Values estimated by a neural network for possibly hypothetical materials.

YCa2N [P4/nmm, No. 129], v_N× defect, N-rich by ML-r2SCAN+rVV10 -> formation energy E_f 3.93 eV
Rh3LaSb2 [Pnma, No. 62] by ML-r²SCAN -> compression modulus 133 GPa
Y3VAg2SnS9 [P63], Cu on Y's site by ML-r2SCAN with HSE06 band edges (remark: further charges may be stable) -> acceptor ionization energy (0/-1) 0.52 eV
GaNaRb2F6 [Fm-3m, No. 225], at 300 K by ML-r2SCAN+U -> κL (isotopically pure) 2.15 W/m·K
Rh5As2 [P63cm], As and Rh on each other's sites, charge: 0 by ML-r²SCAN -> formation energy of a close antisite pair 2.62 eV
Fe3ZnHCl12 [Cc, No. 9] by ML-r2SCAN+U+rVV10 -> E_form -0.96 eV/atom
AlSr22Si7Ge22 [Cmc21, No. 36] by ML-r²SCAN -> estimated energy band gap 0.00 eV
Sc2S3O9 [P63/m, No. 176] by ML-r²SCAN -> direction-averaged phonon thermal conductivity of the isotopically pure crystal at room temperature from the Boltzmann transport equation with r2SCAN 1.22 W/m·K
Pt2Sn6Ru2O5 [P21, No. 4] by ML-r²SCAN -> compression modulus 123 GPa
Sr3BaO4 [Cmmm, No. 65], Li_Sr defect by ML-HSE06 (remark: further charges may be stable) -> (+1/0) charge transition level above the VBM 0.27 eV
interface of HgMgS (Hg content 12.5%) with Si, (001) orientation, at the in-plane lattice constant of Si by ML-HSE06+SOC (remark: this method failed a lab check) -> valence-band offset (first layer minus the second layer) -1.65 eV
glassy Ta19.6Si13.1O51.1N16.1 by an ML model of a learned potential -> mass density 5.49 g/cm3
GeSeS [Cc] by ML-r2SCAN+rVV10 -> direction-averaged phonon thermal conductivity of the isotopically pure crystal at room temperature from the Boltzmann transport equation with r2SCAN 2.50 W/m·K
Ag (001)/SnO2 (100) by ML-r2SCAN+rVV10 with HSE06 band edges -> electron injection barrier -0.58 eV
Ir2ZnY2 [P4/mbm, No. 127] by ML-r²SCAN -> estimated energy band gap 0.00 eV
La3Se4/β-Ga2O3 (100) interface by ML-r2SCAN with HSE06 band edges (remark: this method failed a lab check) -> electron injection barrier 0.08 eV
ScOF [P42/m, No. 84], v_F defect by ML-DD-RSH-CAM (remark: further charges may be stable) -> (+1/0) charge transition level above the VBM 6.14 eV
glassy Si-doped BaO (16 cation % Si) by ML-r2SCAN+rVV10 (remark: a learned potential made the glass) -> mass density 5.29 g/cm3
NiMg3O4(01-15) surface [R-3m, No. 166], from the bulk band edges by ML-HSE06 -> IP 5.76 eV
Mg2ZnGa2O6 [C2/m, No. 12] by ML-r²SCAN -> hole mass 2.26 m_e
MoY3N5 [Pmm2, No. 25], at 300 K by ML-r²SCAN -> κL (isotopically pure) 7.6 W/m·K
Sc5Hf3N8 [R-3m] by ML-PBEsol -> compression modulus 243 GPa
Sc (10-10)/1L-PtTe2 contact by ML-r2SCAN+rVV10 with HSE06 band edges (remark: this method failed a lab check) -> electron injection barrier 1.28 eV
Ti2ZnMgO6 [R3, No. 146] by ML-r2SCAN+rVV10 -> effective mass of electrons 4.4 m_e